Estimated by a model fitted to DFT

When rhombohedral Ga3PO7(11-20) with a rhombohedral PdCoO2(0001) overlayer is calculated with ML-estimated r2SCAN+rVV10 (remark: this method failed a lab check: work of separation), the work of separation is 2.73 J/m². We ran ML-estimated r2SCAN+rVV10 on tetragonal MnPd(001) with a tetragonal YSi2(001) overlayer and found that its work of separation is 4.22 J/m².